Compound	Space group	System	Theory	Formation energy [eV]
Ca2Mg(BO3)2	C2/m, #12	neutral calcium vacancy (V_{Ca}), calcium chemical potential at its upper limit	ML-r²SCAN	9.82
Sr5Ag4	Cmce, #64	neutral strontium vacancy (V_{Sr}), strontium chemical potential at its upper limit	ML-r²SCAN	1.26
La3Fe2Ge4	C2/m, #12	neutral lanthanum vacancy (V_{La}), lanthanum chemical potential at its upper limit	ML-r²SCAN	3.62
SrGeN2	I-42d, #122	neutral strontium vacancy (V_{Sr}), strontium chemical potential at its upper limit	ML-r²SCAN	6.00
La3AsS3	P213, #198	neutral sulfur vacancy (V_{S}), sulfur chemical potential at its upper limit	ML-r²SCAN	4.43
Li3MnF6	P1, #1	neutral fluorine vacancy (V_{F}), fluorine chemical potential at its upper limit	ML-r2SCAN+U+rVV10	3.94
Ba2PCl	R-3m, #166	neutral chlorine vacancy (V_{Cl}), chlorine chemical potential at its upper limit	ML-r²SCAN	4.70
TiW5Re2	R-3m, #166	neutral rhenium vacancy (V_{Re}), rhenium chemical potential at its upper limit	ML-r²SCAN	3.46
Zr16Bi8O37	I-43m, #217	neutral bismuth vacancy (V_{Bi}), bismuth chemical potential at its upper limit	ML-r2SCAN+U	-0.43
AuAl	C2/m	neutral Al vacancy, Al-rich	ML-r²SCAN	1.03
MgBeSe2	R3m	neutral Be vacancy, Be-rich	ML-r2SCAN+rVV10	3.68
Ta2Co2C3	C2/m, #12	neutral carbon vacancy (V_{C}), carbon chemical potential at its upper limit	ML-r²SCAN	0.67
Sr8Cu3Al4N5	Immm, #71	neutral strontium vacancy (V_{Sr}), strontium chemical potential at its upper limit	ML-r²SCAN	2.25
Ba5PdAu2O	Cmc21	neutral O vacancy, O-rich	ML-r²SCAN	5.34
La2Co2Ni5Ge4	P4/mmm	neutral La vacancy, La-rich	ML-r²SCAN	4.00
Ag3SnTe4	I-42m, #121	neutral silver vacancy (V_{Ag}), silver chemical potential at its upper limit	ML-r2SCAN+rVV10	0.72
Mg2Hf2C	P-3m1, #164	neutral carbon vacancy (V_{C}), carbon chemical potential at its upper limit	ML-r²SCAN	2.95
MgCu2	Fd-3m	neutral Cu vacancy, Cu-rich	ML-r²SCAN	1.14
Zr3Pd4Ge2	P-62m, #189	neutral zirconium vacancy (V_{Zr}), zirconium chemical potential at its upper limit	ML-r²SCAN	2.97
Hf6Rh7Ta16	Fm-3m, #225	neutral tantalum vacancy (V_{Ta}), tantalum chemical potential at its upper limit	ML-r²SCAN	2.11
rutile-type ruthenium dioxide	-	neutral ruthenium vacancy (V_{Ru}), ruthenium chemical potential at its upper limit	ML-r²SCAN	4.16
Mg4TiN4	P-1, #2	neutral nitrogen vacancy (V_{N}), nitrogen chemical potential at its upper limit	ML-r²SCAN	3.70
Pd4Ga5Si	P-1, #2	neutral gallium vacancy (V_{Ga}), gallium chemical potential at its upper limit	ML-r²SCAN	0.93
Li3Ba2AgTe4	C2	neutral Te vacancy, Te-rich	ML-r²SCAN	3.14
EuTa7O19	P-6c2, #188	neutral oxygen vacancy (V_{O}), oxygen chemical potential at its upper limit	ML-r²SCAN	1.78
Bi2BeS4	P21/c, #14	neutral bismuth vacancy (V_{Bi}), bismuth chemical potential at its upper limit	ML-r2SCAN+rVV10	2.89
Y7Te2Se6	Imm2, #44	neutral selenium vacancy (V_{Se}), selenium chemical potential at its upper limit	ML-r2SCAN+rVV10	4.64
LaNiOs	Imma	neutral Os vacancy, Os-rich	ML-r²SCAN	1.13
RbIrCd2	R3m, #160	neutral cadmium vacancy (V_{Cd}), cadmium chemical potential at its upper limit	ML-r²SCAN	1.02
Ni3InAs	Pmmn, #59	neutral nickel vacancy (V_{Ni}), nickel chemical potential at its upper limit	ML-r²SCAN	0.42
calcium tungstate	P2/c, #13	neutral calcium vacancy (V_{Ca}), calcium chemical potential at its upper limit	ML-r²SCAN	11.11
WCo3Ni4	I4/mmm	neutral Co vacancy, Co-rich	ML-r²SCAN	1.57